Q: What does ML-HSE06 hybrid DFT give for Sr3Al2O6 (space group P21/c)?
A: The estimated electronic band gap is 5.1 eV.

Task: estimate the ML-HSE06 hybrid DFT result for LiFeS2 (space group Pmc2_1, #26).
Answer: estimated electronic band gap 2.4 eV